According to ML-r2SCAN and r2SCAN+rVV10, ordered Hg0.25Mg0.75Te (I-42m) has a static dielectric constant ε_0 of 10.

According to ML-HSEsol, Ca2ZnO2Cl2 (C2/m) has a static dielectric constant ε_0 of 11.

At the ML-r2SCAN level, Gd2(CN2)3 (R-3c) shows a static dielectric constant ε_0 of 9.

According to ML-HSE06, RbMoO(PO4)Cl (P4/nmm) has a static dielectric constant ε_0 of 8.

At the ML-r2SCAN level, potassium iodide (KI) (Im-3m) shows a static dielectric constant ε_0 of 5.8.

According to ML-r2SCAN, Ba(OCN)I (Pnma) has a static dielectric constant ε_0 of 7.

At the ML-r2SCAN+rVV10 level, Ca2SnGe3S7 (P-1) shows a static dielectric constant ε_0 of 26.

According to ML-r2SCAN and r2SCAN+rVV10, LaPSe3S (P-1) has a static dielectric constant ε_0 of 10.

According to ML-r2SCAN, C3H (R-3m) has a static dielectric constant ε_0 of 5.4.

According to ML-r2SCAN and r2SCAN+rVV10, GeP2Se6 (R3) has a static dielectric constant ε_0 of 14.

At the ML-r2SCANh level, Be2Al2GeSe6 (Cmc21) shows a static dielectric constant ε_0 of 12.

According to ML-r2SCAN+U, with HSE06's ε∞, LaAl4Fe5O15 (P1) has a static dielectric constant ε_0 of 19.

According to ML-r2SCAN and r2SCAN+rVV10, Rb4CaP2 (R-3m) has a static dielectric constant ε_0 of 10.

At the ML-r2SCAN, with HSE06's ε∞ level, K2Nb2Br3Cl4O2F (C2) shows a static dielectric constant ε_0 of 8.

At the ML-HSE06 level, LiAl4O5(OH)3 (R3m) shows a static dielectric constant ε_0 of 10.

According to ML-r2SCAN+U, with HSE06's ε∞, calcium metasilicate (CaSiO3) (P21/c) has a static dielectric constant ε_0 of 8.